Rough figures, taken from calculations and perturbed at random.

Applied to PtSeTe on SnS2 (remark: unreliable, as it has next to no gap), approximate r2SCAN+rVV10 with HSE06 band edges gives the electron barrier from the lower sheet into the upper as 0.82 eV.
The approximate HSE06 binding energy (positive if they attract) (between neutral defects) for a defect pair of a substitutional Mg impurity at the Al site and a substitutional Mg impurity at the Al site (Mg_Al–Mg_Al) in theta-Al2O3 is -0.3 eV.
Property: lowest energy found relative to the nearest pair (charge -2, 3.73 Å apart); system: a vacancy of Hf next to a vacancy of O in monoclinic HfO2 (P21/c); approximate r²SCAN value: 2.0 eV.
In the case of a defect pair of a substitutional La impurity at the Sr site and a missing Ti atom (La_Sr–v_Ti) in tetragonal SrTiO3 (I4/mcm, No. 140) (remark: sensitive to the host's soft mode; the perfect host can distort, which the reference lacks; La_Sr–v_Ti can rearrange into a lower defect; v_Ti can rearrange into a lower defect), the binding energy (positive if they attract) (La_Sr(+1) + v_Ti(-4) → La_Sr–v_Ti(-3)) from approximate r²SCAN is 0.28 eV.
Question: For the BiOCl/MoSi2N4 vdW heterojunction, what is the electron barrier from the lower sheet into the upper in approximate r2SCAN+rVV10 with HSE06 band edges? Answer: about -1.29 eV.
Property: binding energy (positive if they attract) (between neutral defects); system: S on P's site next to Si on In's site in zinc-blende InP (F-43m); approximate HSE06 value: about -0.61 eV.
